Estimates from a network trained on simulations for possibly hypothetical materials (not simulated directly)

K$_2$Cu$_2$ZrS$_4$ (C2/m), T = 300 K | ML-r²SCAN | isotopically pure lattice thermal conductivity: 1.88 W/(m K)
amorphous Sb20Si28Ga21S31 | ML-r2SCAN+D3 (remark: a learned potential made the glass) | formation energy: -0.26 eV/atom